Estimates, from a fitted model

For each compound: ML-estimated melting point [kelvin]; ML-estimated Debye temperature [kelvin]; ML-estimated enthalpy of formation [eV/atom]; ML-estimated heat conductivity [W/(m K)]
Lu₂₆Os₈In₉: 1617, 210, -0.52, 3.99
TiP2: 1630, 641, -0.88, 12.7
CaSi₁₁: 1235, 543, -0.09, 18.0
Gd2.95Nd0.05Ga5O12: 2031, 509, -2.88, 5.8
AlNi₃Sb₄: 1204, 297, -0.34, 29.9
FeSb (iron monoantimonide): 1295, 315, -0.08, 5.6
K₅Ir₁₉: 1930, 236, 0.06, 22.5
Hg2SiCN4: 1040, 263, -0.01, 3.14
Ti57Pd13: 1559, 372, -0.24, 17.3
Si3Er5: 2146, 304, -0.84, 2.99
Rb₂TeO₄ (rubidium tellurate): 1098, 224, -1.64, 1.53
TaCu₂: 1535, 333, -0.01, 45.8
Mn₃Sn₇: 864, 254, -0.06, 9.7
MoNiC₂: 1851, 627, -0.05, 26.8
Al2MoO6: 1749, 791, -2.74, 9.3
NaCeMgSe₃: 1466, 232, -1.80, 1.36
Pt₂SbS₂I₃: 855, 143, -0.32, 1.52
RbNaO: 960, 264, -1.31, 1.65
I₅O₃: 470, 135, -0.17, 1.26
CsPr₂Br₇: 958, 142, -2.28, 0.419
MnFe₂P₃I₉O₇: 751, 159, -1.21, 1.37
Ca(GaSi)₂: 1132, 395, -0.33, 7.3
Ga₂Ti: 1449, 434, -0.44, 27.4
Mg₂W₂SeF₁₆: 666, 254, -2.82, 1.30